These calculated values have been blurred a little, so none is exact

When diffusion of interstitial Sb in gallium(III) nitride (q=+3) is calculated with approximate r²SCAN (remark: In r2SCAN another form that isn't compact lies up to 0.1 eV below the one that the barrier counts from), the ΔEm for migration in the (0 0 1) plane is 1.55 eV.
We ran approximate r²SCAN on diffusion of interstitial vanadium in magnesia (q=+3, unpaired electrons: 2) (remark: In r2SCAN a form with the displaced host atom further from the guest, or the host further rearranged, lies up to 0.7 eV below the lowest compact form) and found that its barrier to long-range migration in three dimensions is 1.01 eV.
We ran approximate r²SCAN on diffusion of interstitial Al in ordered crystalline IGZO in P2/m (q=+3) (remark: r2SCAN's barrier changed by +0.46 eV from the smaller supercell to the larger, so it may not be converged in the cell's size; In r2SCAN a form with the displaced host atom further from the guest, or the host further rearranged, lies up to 0.2 eV below the lowest compact form) and found that its Em along [0 1 0] is 1.21 eV.
We ran approximate r²SCAN on Cl migration by the vacancy mechanism in SnO2 in P42/mnm (rutile, on O's site, paired with a vacancy of O, charge +1) (remark: The lowest form has the vacancy as far from the guest as the definition allows, so they may repel, and be kept together only by the definition) and found that its Em along [0 0 1] is 2.92 eV.
When diffusion of interstitial Ni in rutile titania in P4₂/mnm (q=+2, unpaired electrons: 2) is calculated with approximate r²SCAN (remark: By the program's test, r2SCAN's top is a crossing of two electronic states, and not a smooth saddle), the Em along [0 0 1] is 0.94 eV.
We ran approximate r²SCAN on diffusion of interstitial H in iridium and found that its barrier to long-range migration in three dimensions is 0.3 eV.
When Se migration by the vacancy mechanism in InP in F-43m (zinc-blende, on P's site, paired with a vacancy of P, charge 0) is calculated with approximate HSE, the barrier to long-range migration in three dimensions is 2.44 eV.
When migration of the C_O–V_O pair in bixbyite yttria in Ia3̄ (q=-2) is calculated with approximate r²SCAN (remark: At the highest saddle the closed shell isn't the lowest electronic state), the barrier to long-range migration in three dimensions is 2.34 eV.
We ran approximate r²SCAN on diffusion of interstitial Co in zinc(II) selenide (q=+1, unpaired electrons: 2) and found that its barrier to long-range migration in three dimensions is 1.02 eV.
When Ru migration by the interstitial mechanism in GaP in F-43m (zinc-blende, charge +2) is calculated with approximate HSE (remark: At the highest saddle the closed shell isn't the lowest electronic state; If the spin changes on the way, to 2 unpaired electrons, the barrier in r2SCAN in the smaller cell could be as low as 1.57 eV), the barrier to long-range migration in three dimensions is 1.82 eV.
We ran approximate r²SCAN on diffusion of interstitial C in α-quartz germania in P3₁21 (q=+4) (remark: r2SCAN's barrier changed by +0.40 eV from the smaller supercell to the larger, so it may not be converged in the cell's size; In r2SCAN a form with the displaced host atom further from the guest, or the host further rearranged, lies up to 0.3 eV below the lowest compact form) and found that its barrier to long-range migration in three dimensions is 1.72 eV.
When vacancy-mediated vanadium diffusion on the Ni sublattice in nickel is calculated with approximate r²SCAN, the barrier to long-range migration in three dimensions is 1.03 eV.
We ran approximate r²SCAN on diffusion of interstitial Hf in ordered zinc-blende Si₀.₅Ge₀.₅ in F4̄3m (q=0, unpaired electrons: 2) (remark: If the spin changes on the way, to 0 unpaired electrons, the barrier in HSE06 could be as low as 1.75 eV) and found that its barrier to long-range migration in three dimensions is 1.89 eV.
We ran approximate r²SCAN on migration of the N_Si–V_Si pair in silicon (q=-1, unpaired electrons: 2) and found that its barrier to long-range migration in three dimensions is 2.59 eV.
When diffusion of interstitial Ag in bulk 2H-molybdenum disulphide in P6₃/mmc (q=+1) is calculated with approximate HSE, the ΔEm for migration in the (0 0 1) plane is 0.34 eV.
When diffusion of interstitial Cr in θ-aluminum oxide in C2/m (q=+3, unpaired electrons: 3) is calculated with approximate r²SCAN (remark: r2SCAN's barrier changed by +0.47 eV from the smaller supercell to the larger, so it may not be converged in the cell's size; In r2SCAN a form with the displaced host atom further from the guest, or the host further rearranged, lies up to 0.2 eV below the lowest compact form), the Em along [0 1 0] is 1.84 eV.
We ran approximate r²SCAN on diffusion of interstitial Zr in tetragonal STO in I4/mcm (q=+4) and found that its barrier to long-range migration in three dimensions is 3.17 eV.
When diffusion of interstitial Ni in aluminum arsenide (q=0) is calculated with approximate r²SCAN, the barrier to long-range migration in three dimensions is 0.98 eV.